About these data: all values are estimated by a machine-learned model of the named method and are neither calculated nor measured. Some random noise has been added.

As for the Au interstitial at the buried interface of Pt-covered Si(001) (remark: an idealized interface), the interface segregation energy with surrogate r2SCAN comes out at -2.6 eV.
For a system consisting of the Cu(111)/ZrO2-ended cubic perovskite-type BaZrO3(001) interface with 1.2e15 C atoms per square centimetre (remark: not checked against measurements), the surrogate r2SCAN film-substrate work of separation (including relaxation, with the impurity remaining on the surface where it is more stable) is 0.1 J/m2.
The value we adopt for the surrogate r2SCAN work of separation (relaxed separated slabs minus the joined interface, per unit area, with the impurity on its preferred side) of the Ga(010)/BeO(11-20) (wurtzite structure) interface with O at a dose of 5.9e14 cm^-2 (remark: not checked against measurements) is 1.1 J/m².
Turning to the Au interstitial at the interface between V3Ge and Si(111) (remark: an idealized interface), the surrogate r2SCAN segregation energy (best interface site versus semiconductor bulk, negative values favour pile-up) amounts to -2.5 eV.
Estimated total complex binding energy (summed formation energies of the neutral constituents minus that of the neutral cluster) for a dopant-vacancy complex of composition CN2V in Si (Fd-3m) (surrogate HSE06): about 4.9 eV.
The entry for the Nb(110)/TiN(110) (rock salt structure) interface with 0.91 ML of Al (remark: this method has passed no lab check, and failed one on pairs that react) records the surrogate r2SCAN+rVV10 relaxed work of separation as 3.41 J/m2.
Using surrogate r2SCAN, we find that the relaxed film-substrate work of separation for V2C(110) (ζ-Fe2N structure) covered first with 5.5e14 atoms/cm² of H and then with TiN(001) (remark: not checked against measurements) is about 1.64 J/m².
[surrogate HSE06] The neutral-pair binding energy (positive when the pair is more stable than its separate neutral parts) for the Sb_O substitutional defect immediately neighbouring Li at an interstitial site in fluorite CeO2 is 1.6 eV.
The table lists the surrogate r2SCAN segregation energy (best interface site versus semiconductor bulk, negative values favour pile-up) for the W interstitial at the buried interface of Er2Pt-covered Si(001) (remark: an idealized interface) as -2.3 eV.
The relaxed film-substrate work of separation for Ni(001) in contact with MgTiO3(10-14) (ilmenite structure) across an interface containing S at 2/3 monolayer coverage (remark: not checked against measurements), according to surrogate r2SCAN, is 0.11 J/m².
We consider one W atom in an interstitial position located at the Si(110)/BaGe6 boundary (remark: an idealized interface), for which the surrogate r2SCAN energy of segregation (dopant at the optimal interface site minus dopant in the semiconductor) is -0.65 eV.
With surrogate r2SCAN, the work of separation (relaxed separated slabs minus the joined interface, per unit area, with the impurity on its preferred side) for Sc(0001) on Ta-ended Ta2B(001) (CuAl2 structure) with 2.5 atoms of B per square nanometre between them (remark: not checked against measurements) is 3.9 J/m2.
